Surrogate-model predictions for known or invented materials.

Within ML-HSE06, InNb₄O₁₆Tl₃ in P6₃mc, #186 is found to have a predicted band-gap energy of 2.65 eV.

Within ML-HSE06, Al₂FeNa₃O₆ in C2/m, #12 is found to have a predicted band-gap energy of 3.86 eV.

Within ML-HSE06, AsCd₂Se₂Y in Pmn2₁, #31 is found to have a predicted band-gap energy of 1.54 eV.

ClI₄K₅ in Cmmm, #65 was studied in ML-HSE06, where its predicted band-gap energy equals 4.99 eV.

Sm3NiO7 in Amm2 was studied in ML-HSE06 (remark: 4f levels left out), where its predicted band-gap energy equals 1.43 eV.

CsNaO₇ThTi₂ in Imm2, #44 was studied in ML-DD-r2SCANH with spin-orbit coupling, where its predicted band-gap energy equals 4.79 eV.

Within ML-HSE06, Al₂Ca₃Si₃ in Cmcm, #63 is found to have a predicted band-gap energy of 0.00 eV.

Within ML-HSE06, H₆N₁₆S₆ in C2/c, #15 is found to have a predicted band-gap energy of 2.58 eV.

Within ML-HSE06, O₆RhSbSn in Pc, #7 is found to have a predicted band-gap energy of 2.39 eV.

Within ML-HSE06, Cl₂F₂RaZn in Cmc2₁, #36 is found to have a predicted band-gap energy of 5.86 eV.

C₁₈H₁₅SbO₃ in P1̄, #2 was studied in ML-HSE06, where its predicted band-gap energy equals 3.78 eV.

Ca₇Se₃₂SrTi₁₂ in Cm, #8 was studied in ML-HSE06+D3, where its predicted band-gap energy equals 1.06 eV.

Within ML-HSE06, ClNSn₂Sr₆ in Fm3̄m, #225 is found to have a predicted band-gap energy of 0.34 eV.

Within ML-HSE06, Mg2Sb3I in Cmm2 is found to have a predicted band-gap energy of 1.59 eV.

As₂Ca₂O₇ in P2₁/c, #14 was studied in ML-HSE06, where its predicted band-gap energy equals 5.67 eV.

Cu2Ga2Te3S in C2 was studied in ML-HSE06, where its predicted band-gap energy equals 1.47 eV.

Within ML-evGW0, Ca₅GeP₂ in P2₁2₁2₁, #19 is found to have a predicted band-gap energy of 1.33 eV.

GeAs2Se4 in Cm was studied in ML-HSE06, where its predicted band-gap energy equals 0.74 eV.

Within ML-HSE06, ZnPd2PtO6 in Cmmm is found to have a predicted band-gap energy of 0.31 eV.

Within ML-GW (G0W0 from r2SCAN), RbK2AlP2 in Ibam is found to have a predicted band-gap energy of 2.43 eV.

FGeLiO₂ in Imm2, #44 was studied in ML-HSE06, where its predicted band-gap energy equals 4.56 eV.

Ga2HfO5 in Cmcm was studied in ML-PBE0, where its predicted band-gap energy equals 6.09 eV.

Within ML-HSE06, AgBaSeTe₂Y in Cmcm, #63 is found to have a predicted band-gap energy of 1.48 eV.

CeO₄₈Sn₁₆TcZr₆ in P3̄1m, #162 was studied in ML-HSE06, where its predicted band-gap energy equals 2.75 eV.

Within ML-HSE06, Ba₂CrH₇ in C2/c, #15 is found to have a predicted band-gap energy of 4.18 eV.

AlBa₃N₃ in P2₁/c, #14 was studied in ML-HSE06, where its predicted band-gap energy equals 2.24 eV.

HC in P1̄, #2 was studied in ML-HSE06, where its predicted band-gap energy equals 4.48 eV.

Within ML-G0W0 with spin-orbit coupling, Na₂O₇Se₂ in P1̄, #2 is found to have a predicted band-gap energy of 6.87 eV.

Ag₂AlInSe₄ in P4̄2₁m, #113 was studied in ML-DD-RSH-CAM with spin-orbit coupling, where its predicted band-gap energy equals 1.81 eV.

CsScP2S7 in C2 was studied in ML-HSE06, where its predicted band-gap energy equals 3.19 eV.

Li2ZnSnTe4 in I-42m was studied in ML-HSE06, where its predicted band-gap energy equals 1.28 eV.

Within ML-HSE06, AsO₁₂Y₇ in P3₁, #144 is found to have a predicted band-gap energy of 4.28 eV.